Q: What does ML-r²SCAN+rVV10 give for Ca4MnTe5 (#82)?
A: The magnetisation is 0.128 T.

Task: estimate the ML-r²SCAN+rVV10 result for Fm-3m Al(111) on Fm-3m TiC(100).
Answer: contact potential -0.52 eV

Task: estimate the ML-r²SCAN result for Pd7SnSe2 (#139).
Answer: reflectance (450 nm) 47.6 %

Task: estimate the ML-r²SCAN result for Rb7O2BrCl2(100) surface (#44).
Answer: tensile surface stress averaged over directions 0.17 N/m